## Y2Po3 (space group C2/m)
ML-r2SCAN+rVV10 shifted to the HSE06 gap results
direct-transition absorption coefficient α(589 nm): 10.1 per μm

## BiSF (space group P63/mmc)
ML-r2SCAN shifted to the HSE06 gap results
direct-transition absorption coefficient α(589 nm): 0.1 per μm